Estimated by a model fitted to DFT

formula, symmetry, case, method, result
3C-SiC, F-43m, interstitial K adjacent to Be at a site normally held by Si, ML-predicted HSE06, equilibrium binding energy at the valence band's top 0.74 eV
corundum (Al2O3), -, Cl_O-Cu_Al complex, ML-HSE06, neutral complex dissociation energy 8.08 eV
wurtzite AlN, P63mc, Cl_N substitutional defect immediately neighbouring Be occupying one Al site, ML-estimated HSE06, binding energy (attraction positive) for Be_Al(-1) + Cl_N(0) → Be_Al–Cl_N(-1) 1.17 eV
MgO, Fm-3m, "extra, interstitial Co atom beside Be substituting for Mg", estimated HSE06, binding energy (positive if they attract) (Fermi level at the conduction band's bottom) 1.25 eV
monoclinic HfO2, -, substitutional arsenic on the oxygen sublattice next to substitutional yttrium on the hafnium sublattice, estimated HSE06, binding energy for all-neutral constituents 2.42 eV
quartz-type GeO2, -, Cl_O-N_i pair, ML-estimated HSE06, defect-pair binding energy for Cl_O(+1) + N_i(-2) → Cl_O–N_i(-1) 2.51 eV
wurtzite GaN, -, 1NN complex of a single H interstitial with Br on the N sublattice, ML-HSE06, binding energy (positive if they attract) (Br_N(+2) + H_i(+1) → Br_N–H_i(+3)) -0.85 eV
"crystalline InGaZnO4, with Ga and Zn ordered in rows", -, complex of tellurium substituting for oxygen and titanium on the indium site, ML-predicted HSE06, binding energy of the complex formed via Te_O(0) + Ti_In(+1) → Te_O–Ti_In(+1) 0.2 eV
bulk 2H-MoS2, -, Mn_Mo-N_S complex, ML-estimated HSE06, binding energy of the complex formed via Mn_Mo(+1) + N_S(-1) → Mn_Mo–N_S(0) 0.59 eV
beta-Ga2O3, C2/m, S replacing an O atom next to Ta replacing a Ga atom, ML-estimated HSE06, binding energy at E_F = the host's own trapped hole's level -2.12 eV
2H-WSe2, -, nearest-neighbor pair of a Na_i interstitial and Lu substituting for W, ML-estimated HSE06, binding energy (positive if they attract) (Lu_W(-2) + Na_i(+1) → Lu_W–Na_i(-1)) 0.8 eV
diamond cubic Si, Fd-3m, interstitial F next to interstitial Li, ML-estimated HSE06, reaction energy gain for F_i(+1) + Li_i(+1) → F_i–Li_i(+2) -0.14 eV
cubic BN, -, complex of Mg on the B site and interstitial Na, ML-estimated HSE06, binding energy for E_F pinned at the valence band's top 0.8 eV
bixbyite In2O3, -, In atom at an interstitial site beside a Sb_In substitution, surrogate HSE06, pair binding energy (Sb_In(+2) + In_i(+1) + e⁻ → Sb_In–In_i(+2)) -0.24 eV
Ge, -, vanadium on a lattice site complexed with Cu at an interstitial site, ML-estimated HSE06, binding energy (positive if they attract) (vanadium_Ge(-1) + Cu_i(+1) → vanadium_Ge–Cu_i(0)) 0.76 eV
HfSiO4, I41/amd, Ga at a Hf site next to a N_O substitution, ML-estimated HSE06, E_B (neutral) 1.91 eV
rutile TiO2, P42/mnm, Ca_Ti substitution paired with a Fe_i interstitial, surrogate HSE06, reaction energy gain for Ca_Ti(0) + Fe_i(+3) → Ca_Ti–Fe_i(+3) 0.39 eV
cubic Y2O3, Ia-3, Cd substituting for Y paired with interstitial O, ML-estimated HSE06, binding energy of the pair in charge state -1 0.28 eV
m-ZrO2, -, Si_O substitutional defect adjacent to Nb at a site normally held by Zr, ML-HSE06, binding energy (positive if they attract) (Fermi level at the host's own trapped hole's level) -0.59 eV
2H-WS2, -, nearest-neighbour pair of an interstitial Li atom and substitutional F on the S site, ML-HSE06, binding energy (positive if they attract) (F_S(+1) + Li_i(+1) → F_S–Li_i(+2)) -0.42 eV
alpha-quartz SiO2, P3221, nearest-neighbour pair of the Hf-on-Si substitution and interstitial Fe, surrogate HSE06, binding energy with the Fermi level at the conduction band's bottom 0.85 eV
CaF2, Fm-3m, Lu substituting for Ca next to Se replacing a F atom, surrogate HSE06, binding energy (positive if they attract) (Lu_Ca(+1) + Se_F(-1) → Lu_Ca–Se_F(0)) 1.08 eV
alpha-SnO, P4/nmm, 1NN complex of one Cr atom in an interstitial position with an interstitial Sn atom, ML-HSE06, binding energy for Cr_i(0) + Sn_i(+2) → Cr_i–Sn_i(+2) 0.71 eV
HfZrO4, Pc, "empty Hf lattice site paired with Cd substituting for Hf at nearest-neighbour distance, an ordered alloy", estimated HSE06, E_B (neutral) 1.25 eV
Si2N2O, Cmc21, Cl-on-N substitution and Se substituting for O side by side, surrogate HSE06, "complex binding energy, Cl_N(+2) + Se_O(0) → Cl_N–Se_O(+2) 0.28 eV"
zinc-blende CdTe, -, I on Te's site next to La on Cd's site, ML-predicted HSE06, Fermi-level-dependent binding energy at the valence band's top -0.22 eV
"SiGe, ordered as zinc blende (the real alloy is random)", -, Ag on Si's site next to interstitial F, surrogate HSE06, energy released by the reaction Ag_Si(0) + F_i(+1) → Ag_Si–F_i(+1) 0.42 eV
hexagonal La2O3, -, O on La's site next to interstitial Mn, ML-predicted HSE06, "energy lowering upon pairing, O_La(+1) + Mn_i(+3) → O_La–Mn_i(+4) 1.42 eV"
wurtzite ZnO, -, C on the O site next to a N atom at an interstitial site, ML-predicted HSE06, "energy lowering upon pairing, C_O(+1) + N_i(+1) → C_O–N_i(+2) 3.07 eV"
GaSb-I, -, substitutional Si on the Ga site paired with Y on the Ga sublattice at nearest-neighbour distance, ML-estimated HSE06, reaction energy gain for Si_Ga(+1) + Y_Ga(0) → Si_Ga–Y_Ga(+1) 0.08 eV